A fitted model's guesses.

ML-r2SCAN meta-GGA run on YbAuAl2 (Cmcm) finished: minimum unscreened plasma energy over polarizations = 3.31 eV
ML-r2SCAN+rVV10 and r2SCAN run on Ga2SiTe (I-42d) finished: largest longitudinal piezoelectric modulus d = 4.1 pC/N
ML-r2SCAN+rVV10 run on amorphous Si84Ba16 oxynitride with 8% N (remark: a learned potential made the glass) finished: average cation coordination = 4.53
ML-HSE06 hybrid DFT run on rhombohedral Sr2Ca4Nb3Cl3O12 (R3m) finished: electronic polarizability volume = 42.5 Å³ per formula unit
ML-r2SCAN+U shifted to the HSE06 gap run on monoclinic ScNi11B15C3O41 (C2) finished: coefficient of direct absorption for 589 nm light = 0.0 per μm
ML-r2SCAN meta-GGA run on monoclinic Sc2Fe2Ga3Al (Cm) finished: electronic density of states at the Fermi level N(E_F) = 0.466 per eV per atom
ML-r2SCAN meta-GGA run on hexagonal CaNiCu4 (P-6m2) finished: reflectivity (550 nm) = 60.6 %
ML-r2SCAN+rVV10 run on rhombohedral Sr2Cu4SbMo3S4O8 (R-3m) finished: predicted E_gap with SO coupling = 0.06 eV